A fitted model's guesses for possibly hypothetical materials (not simulated directly).

Compound, Symmetry, Method, Formation energy [eV per atom]
YTl2CoH7ClO7, C2/m, ML-r2SCAN+U+rVV10, -1.4